Machine-learning estimates, not calculations

Lu at a site normally held by Hf in the first coordination shell of substitutional Re on the Hf site in o-HfO2 [Pca21] was studied in ML-HSE06, where its complex binding energy for total charge -2 equals -0.06 eV.